Machine-learning estimates, not calculations

β-Ga2O3 (C2/m), nearest-neighbor pair of Nb replacing a Ga atom and substitutional Nb on the Ga sublattice; surrogate HSE06 (remark: shallow levels aren't counted); ε(+4/+3) referenced to the valence band edge 2.12 eV
β-Si3N4, complex of Hf at a site normally held by Si and the N monovacancy at nearest-neighbour separation; estimated HSE06 (remark: shallow levels aren't counted); location of ε(+3/+1) above the valence band edge 0.44 eV
baddeleyite-type HfO2, 1NN complex of interstitial Cr with the Ta-on-Hf substitution; ML-predicted HSE06 (remark: shallow levels aren't counted); -1/-2 thermodynamic level (from VBM) 5.39 eV
wurtzite GaN, nearest-neighbour configuration of Zr on the Ga sublattice and one Fe atom in place of a host Ga atom; estimated HSE06 (remark: shallow levels aren't counted); transition level above valence band (+1/0) 2.13 eV
Hf0.5Zr0.5O2 in hafnia's polar orthorhombic form, with Hf and Zr in alternate (001) planes, In substituting for Zr and Ta substituting for Hf side by side; ML-estimated HSE06 (remark: shallow levels aren't counted); ε(-2/-4) above the valence band maximum 5.24 eV
α-quartz SiO2, Sc atom occupying a Si site beside Hf replacing a Si atom; estimated HSE06 (remark: shallow levels aren't counted); ε(0/-1) − E_V 1.92 eV
4H-SiC, nearest-neighbor pair of Ti replacing a Si atom and Sc replacing a C atom; ML-predicted HSE06 (remark: shallow levels aren't counted); thermodynamic +2/+1 level above the valence band 0.51 eV
InGaZnO4 (P2/m), Sr_Ga-Ta_In pair, an ordered alloy; ML-estimated HSE06 (remark: shallow levels aren't counted); +2/+1 thermodynamic level (from VBM) 0.23 eV
monoclinic ZrO2, nearest-neighbor pair of a Ni atom at an interstitial site and substitutional Ga on the Zr sublattice; ML-predicted HSE06 (remark: shallow levels aren't counted); -2/-3 ionization level above the VBM 5.19 eV
bixbyite Y2O3, complex of substitutional Ga on the O sublattice and a F interstitial; ML-HSE06 (remark: shallow levels aren't counted); +4/+2 level, VBM-referenced 1.96 eV
CuAu-I ordered InGaAs2, As_Ga-Y_In pair, an ordered alloy; ML-estimated HSE06 (remark: shallow levels aren't counted); +2/+1 level relative to the VBM 0.34 eV
quartz-type GeO2, Mg on Ge's site next to interstitial Cu; ML-estimated HSE06 (remark: shallow levels aren't counted); position of the +1/0 level above the VBM 1.84 eV
diamond cubic Si (Fd-3m), complex of Bi replacing a Si atom and interstitial Na; ML-estimated HSE06 (remark: shallow levels aren't counted); energy of the +1/0 transition above the valence band top 0.95 eV
wurtzite AlN, N on the Al site beside Hf at an Al site; ML-predicted HSE06 (remark: shallow levels aren't counted); (+2/+1) level measured from the valence band maximum 1.49 eV
α-Al2O3, single Zr atom replacing Al in the first coordination shell of the Nb_Al substitutional defect; ML-estimated HSE06 (remark: shallow levels aren't counted); transition level above valence band (+2/+1) 4.12 eV
rhombohedral perovskite LaAlO3, Si substituting for Al and W occupying one La site side by side; ML-predicted HSE06 (remark: shallow levels aren't counted); ε(+1/0) referenced to the valence band edge 4.65 eV
rutile SnO2, complex of substitutional Ba on the Sn sublattice and a H_i interstitial; ML-estimated HSE06 (remark: shallow levels aren't counted); energy of the +2/+1 transition above the valence band top 0.07 eV
rock-salt MgO, one Ti atom in place of a host Mg atom adjacent to interstitial Cl; estimated HSE06 (remark: shallow levels aren't counted); thermodynamic charge transition level (+3/+2) from the valence band 1.97 eV
2H-WS2, Hf_W-O_S pair; ML-estimated HSE06 (remark: shallow levels aren't counted); position of the -1/-2 level above the VBM 0.64 eV
2H-MoS2 (P63/mmc), Hf on the Mo sublattice immediately neighbouring a single Ca atom replacing Mo; ML-HSE06 (remark: shallow levels aren't counted); energy of the -2/-3 transition above the valence band top 1.34 eV
zinc-blende GaAs, Al_Ga substitution next to a W_Ga substitution; ML-predicted HSE06 (remark: shallow levels aren't counted); transition level above valence band (+1/0) 0.99 eV
cubic Sc2O3 (Ia-3), substitutional Cl on the O sublattice paired with Cu on the Sc site; ML-HSE06 (remark: shallow levels aren't counted); transition level above valence band (-1/-2) 5.63 eV
germanium, nearest-neighbor pair of O substituting for Ge and As replacing a Ge atom; estimated HSE06 (remark: shallow levels aren't counted); transition level above valence band (+1/-1) 0.49 eV
zincite (ZnO), C in place of one Zn atom paired with Ga on the Zn site; ML-estimated HSE06 (remark: shallow levels aren't counted); +3/+1 level relative to the VBM 1.82 eV
cuprite Cu2O, nearest-neighbour configuration of an extra C atom between lattice sites and Ag at a site normally held by Cu; surrogate HSE06 (remark: shallow levels aren't counted); position of the +2/+1 level above the VBM 0.32 eV
bixbyite In2O3, Ga on In's site next to interstitial Cu; surrogate HSE06 (remark: shallow levels aren't counted); +2/+1 thermodynamic level (from VBM) 1.56 eV
anatase TiO2, B on Ti's site next to interstitial Mn; ML-HSE06 (remark: shallow levels aren't counted); location of ε(+4/+3) above the valence band edge 1.52 eV
zinc-blende InP, La_In substitution paired with the P vacancy; ML-HSE06 (remark: shallow levels aren't counted); +1/-1 charge-state transition energy above the VBM 1.08 eV
zinc-blende SiGe, single B atom replacing Ge paired with one F atom in place of a host Si atom at nearest-neighbour distance, an ordered alloy; ML-HSE06 (remark: shallow levels aren't counted); ε(0/-1) above the valence band maximum 0.98 eV
romarchite (SnO), nearest-neighbor pair of an O interstitial and Sc on the Sn site; surrogate HSE06 (remark: shallow levels aren't counted); energy of the +1/-1 transition above the valence band top 0.31 eV
diamond, one Li atom in an interstitial position next to an interstitial H atom; ML-HSE06 (remark: shallow levels aren't counted); thermodynamic charge transition level (+1/0) from the valence band 1.86 eV
bulk 2H-WSe2, Be_W-N_Se pair; surrogate HSE06 (remark: shallow levels aren't counted); ε(-1/-2) referenced to the valence band edge 0.75 eV